Estimates for ideal, clean interfaces

Ca(111)/Sb₂O₃(100)
functional: estimated r2SCAN+rVV10
remark: this method failed a lab check: a work of adhesion's change between two substrates
work of separation: 0.8 J/m2

SnO₂(101)/KAlF₄(102) junction
functional: estimated r2SCAN+rVV10
work of separation: 0.9 J/m2

I4/m Nb5Te4(110) on Pnma Ni2Ge(100)
functional: estimated r2SCAN+rVV10
work of separation: 1.7 J/m2

MgPd(100)/Sb₂Te₃(0001) junction
functional: estimated r2SCAN+rVV10
remark: this method failed a lab check: work of separation
work of separation: 1.3 J/m2

ZrN(100)/ZrMo₂(100) junction
functional: estimated r2SCAN+rVV10
work of separation: 3.6 J/m2

BiO₂(100)/LaNbO₄(010) junction
functional: estimated r2SCAN+rVV10
work of separation: 0.4 J/m2

Pt(111)/InF₃(01-12) junction
functional: estimated r2SCAN+rVV10
remark: this method failed a lab check: work of separation
work of separation: 0.7 J/m2

Cd(10-11)/HfRu(111) junction
functional: estimated r2SCAN+rVV10
work of separation: 3.2 J/m2

fcc Co(111)/LaPd₃(110) junction
functional: estimated r2SCAN+rVV10
work of separation: 3.1 J/m2

ScGe(001)/Dy₂O₂Te(101) junction
functional: estimated r2SCAN+rVV10
remark: this method failed a lab check: work of separation
work of separation: 1.1 J/m2

LiI(100)/ZnIn₂Te₄(100) junction
functional: estimated r2SCAN+rVV10
work of separation: 0.2 J/m2

K₂Se₃(100)/As₂Se₃(010) junction
functional: estimated r2SCAN+rVV10
work of separation: 0.3 J/m2

Pt₂Si₃(10-10)/Ru(0001) junction
functional: estimated r2SCAN+rVV10
work of separation: 3.6 J/m2

TiN(100)/TiRe(111) junction
functional: estimated r2SCAN+rVV10
work of separation: 3.5 J/m2

LaCd(100)/ZrAl₃(001) junction
functional: estimated r2SCAN+rVV10
work of separation: 2.6 J/m2

Ti₃SiC₂(0001)/NbTe₄(111) junction
functional: estimated r2SCAN+rVV10
work of separation: 3 J/m2